Estimates for ideal, clean interfaces

## Sn (100) [I41/amd] with a Pd (111) [Fm-3m] overlayer
estimated r2SCAN+rVV10 results
work of separation: 3.29 J/m²

## Au (100) [Fm-3m] with a PaAs (100) [Fm-3m] overlayer
estimated r2SCAN+rVV10 results
work of separation: 2.33 J/m²

## SnF3 (100) [Fm-3m] with a SrMg2N2 (0001) [P-3m1] overlayer
estimated r2SCAN+rVV10 results
work of separation: 1.15 J/m²

## HfTe2 (0001) [P-3m1] with a PdGa (111) [P213] overlayer
estimated r2SCAN+rVV10 results
work of separation: 1.15 J/m²

## BiO2 (11-1) [C2/c] with an YVO4 (100) [I41/amd] overlayer
estimated r2SCAN+rVV10 results
work of separation: 0.33 J/m²

## Pt (110) [Fm-3m] with a PtAl (100) [P213] overlayer
estimated r2SCAN+rVV10 results
work of separation: 3.77 J/m²

## PtS2 (0001) [P-3m1] with a V (100) [Im-3m] overlayer
estimated r2SCAN+rVV10 results
remark: this method failed a lab check: work of separation
work of separation: 4.29 J/m²

## Ni2B (101) [I4/mcm] with a LaMg (110) [Pm-3m] overlayer
estimated r2SCAN+rVV10 results
work of separation: 3.37 J/m²

## ZrS2 (0001) [P-3m1] with a LiPd (10-10) [P-6m2] overlayer
estimated r2SCAN+rVV10 results
remark: this method failed a lab check: work of separation
work of separation: 1.43 J/m²

## SrGa4 (112) [I4/mmm] with an YIr2 (111) [Fd-3m] overlayer
estimated r2SCAN+rVV10 results
work of separation: 2.9 J/m²

## RbAu (110) [Pm-3m] with a Cu2S (100) [P43212] overlayer
estimated r2SCAN+rVV10 results
work of separation: 0.76 J/m²

## Fm-3m Cs2TeBr6(111) on P-3m1 CaI2(0001)
estimated r2SCAN+rVV10 results
work of separation: 0.17 J/m²

## Fe3Al (100) [Fm-3m] with a SrHg (111) [Pm-3m] overlayer
estimated r2SCAN+rVV10 results
work of separation: 1.96 J/m²

## Na(110) on Al2O3(01−12) (corundum structure)
estimated r2SCAN+rVV10 results
remark: this method failed a lab check: a work of adhesion's change between two substrates
work of separation: 0.66 J/m²

## OsP2 (010) [Pnnm] with a Tb (10-10) [P63/mmc] overlayer
estimated r2SCAN+rVV10 results
remark: this method failed a lab check: work of separation
work of separation: 3.29 J/m²

## Ir (111) [Fm-3m] with a V5Si3 (100) [I4/mcm] overlayer
estimated r2SCAN+rVV10 results
work of separation: 5.61 J/m²

## BaBiO3 (111) [C2/m] with a KI (110) [Fm-3m] overlayer
estimated r2SCAN+rVV10 results
work of separation: 0.39 J/m²

## ThTe (110) [Pm-3m] with an In (001) [I4/mmm] overlayer
estimated r2SCAN+rVV10 results
work of separation: 1.4 J/m²

## TiGa3 (001) [I4/mmm] with a ZrSi2 (010) [Cmcm] overlayer
estimated r2SCAN+rVV10 results
work of separation: 4.3 J/m²

## Sr(111) on CaZrO3(001) (orthorhombic perovskite structure)
estimated r2SCAN+rVV10 results
remark: this method failed a lab check: a work of adhesion's change between two substrates
work of separation: 0.75 J/m²

## Fm-3m PtIn2(110) on Pnma NaMgF3(001)
estimated r2SCAN+rVV10 results
remark: this method failed a lab check: work of separation
work of separation: 0.41 J/m²

## Al2O3 (0001) [R-3c] with a Ge2As2Te5 (0001) [P-3m1] overlayer
estimated r2SCAN+rVV10 results
work of separation: 0.48 J/m²

## Sc2C (10-10) [P-3m1] with a PdCoO2 (0001) [R-3m] overlayer
estimated r2SCAN+rVV10 results
work of separation: 4.85 J/m²

## Pd4S (100) [P-421c] with a PdTe (10-10) [P63/mmc] overlayer
estimated r2SCAN+rVV10 results
work of separation: 2.18 J/m²

## ZnO (11-20) [P63mc] with an YGa2 (10-11) [P6/mmm] overlayer
estimated r2SCAN+rVV10 results
remark: this method failed a lab check: work of separation
work of separation: 1.89 J/m²

## VTc (110) [Pm-3m] with a PtGe2 (110) [Pnnm] overlayer
estimated r2SCAN+rVV10 results
work of separation: 3.31 J/m²

## NiSi (011) [Pnma] with a ZrNi3 (10-11) [P63/mmc] overlayer
estimated r2SCAN+rVV10 results
work of separation: 4.28 J/m²

## NdMg2 (111) [Fd-3m] with an Al (111) [Fm-3m] overlayer
estimated r2SCAN+rVV10 results
work of separation: 2.05 J/m²

## ZnAl2O4 (100) [Fd-3m] with a CoS2 (100) [Pa-3] overlayer
estimated r2SCAN+rVV10 results
remark: this method failed a lab check: work of separation
work of separation: 1.52 J/m²

## Pt (111) [Fm-3m] with a TaN (10-10) [P-62m] overlayer
estimated r2SCAN+rVV10 results
work of separation: 4.56 J/m²

## CuPd(110) on Pd2Si(11−21) (Fe2P structure)
estimated r2SCAN+rVV10 results
remark: this method has passed no lab check, and failed one on pairs that react
work of separation: 3.25 J/m²

## I41/amd MoB(001) on Cmcm TiSi2(010)
estimated r2SCAN+rVV10 results
work of separation: 4.15 J/m²